According to ML-r²SCAN+rVV10 with HSE06 band edges, monolayer WSSe (S side down) on Mo(111) (remark: this method failed a lab check) has an electron barrier of 0.65 eV. At the ML-r2SCAN level, tetragonal LiCo4Ag4Au3 (P4_2/mmc, tetragonal) shows a plasma frequency of 5.05 eV.